Machine-learning estimates, not calculations

monoclinic HfO2 (space group P21/c), Ba on Hf's site next to interstitial N
functional: estimated HSE06
remark: shallow levels aren't counted
(+/0) charge transition level above the VBM: 1.65 eV

3C-SiC, interstitial Co diffusion, +1 charge state
functional: estimated r²SCAN
migration barrier: 2.76 eV